# Values estimated by a neural network for possibly hypothetical materials (not calculations)

## HfOS [P2₁3, no. 198], Al_Hf, at the allowed chemical potentials that minimize its formation energy
ML-r²SCAN with HSE06 band edges results
remark: further charges may be stable
defect formation energy E^f for a mid-gap Fermi level: 1.83 eV

## Mg5Se4S [Immm], C on Se's site, in the growth that favours it most
ML-r²SCAN with HSE06 band edges results
remark: further charges may be stable
defect formation energy E^f for a mid-gap Fermi level: 2.83 eV

## SrB₂S₄ [P2₁/c, no. 14], Br_S, at the allowed chemical potentials that minimize its formation energy
ML-r²SCAN with HSE06 band edges results
remark: further charges may be stable
defect formation energy E^f for a mid-gap Fermi level: 1.94 eV

## Ga₂Al₄O₉ [P3̄c1, no. 165], Hᵢ
an ML model of the study of a defect (r²SCAN, against HSE06's band edges) results
remark: further charges may be stable
formation energy of the defect with the Fermi level at mid-gap, under growth conditions that favour it: 1.50 eV

## InAs [F4̄3m, no. 216], P_As
an ML model of the study of a defect (r²SCAN+rVV10, against HSE06's band edges) results
remark: further charges may be stable
formation energy of the defect with the Fermi level at mid-gap, under growth conditions that favour it: 0.04 eV

## Ag3Sn2Si3P6 [I-43m], interstitial Zn, in the growth that favours it most
ML-r²SCAN with HSE06 band edges results
remark: further charges may be stable
defect formation energy E^f for a mid-gap Fermi level: 2.59 eV

## AgSbS₃ [Pnma, no. 62], Mn_Ag
an ML model of the study of a defect (r²SCAN+rVV10, against HSE06's band edges) results
remark: further charges may be stable
formation energy of the defect with the Fermi level at mid-gap, under growth conditions that favour it: 0.38 eV

## BiAlO₃ [R3c, no. 161], Feᵢ
an ML model of the study of a defect (r²SCAN, against HSE06's band edges) results
remark: further charges may be stable
formation energy of the defect with the Fermi level at mid-gap, under growth conditions that favour it: 3.09 eV

## Li4WO5 [P-1], F on O's site, in the growth that favours it most
ML-r²SCAN with HSE06 band edges results
remark: further charges may be stable
defect formation energy E^f for a mid-gap Fermi level: -0.59 eV

## BaP₈ [P1̄, no. 2], Ge_P, at the allowed chemical potentials that minimize its formation energy
ML-r²SCAN with HSE06 band edges results
remark: further charges may be stable
defect formation energy E^f for a mid-gap Fermi level: 0.59 eV

## TcAs [P213], Sn on As's site, in the growth that favours it most
ML-r²SCAN with HSE06 band edges results
remark: further charges may be stable
defect formation energy E^f for a mid-gap Fermi level: 0.84 eV

## Ba₂Mg(BO₃)₂ [R3̄m, no. 166], N_O, at the allowed chemical potentials that minimize its formation energy
ML-r²SCAN with HSE06 band edges results
remark: further charges may be stable
defect formation energy E^f for a mid-gap Fermi level: 1.61 eV

## Cu2CdSiTe2Se2 [Fmm2], F on Se's site, in the growth that favours it most
ML-r²SCAN+rVV10 with HSE06 band edges results
remark: further charges may be stable
defect formation energy E^f for a mid-gap Fermi level: 1.69 eV

## CaAgSb [Pnma, no. 62], Pd_Sb, at the allowed chemical potentials that minimize its formation energy
ML-r²SCAN with HSE06 band edges results
remark: further charges may be stable
defect formation energy E^f for a mid-gap Fermi level: 1.60 eV

## MgB₇ [Imma, no. 74], Si_B
an ML model of the study of a defect (r²SCAN, against HSE06's band edges) results
remark: further charges may be stable
formation energy of the defect with the Fermi level at mid-gap, under growth conditions that favour it: 1.69 eV

## GeO2 [P3121], F on O's site, in the growth that favours it most
ML-r²SCAN with HSE06 band edges results
remark: further charges may be stable
defect formation energy E^f for a mid-gap Fermi level: 0.19 eV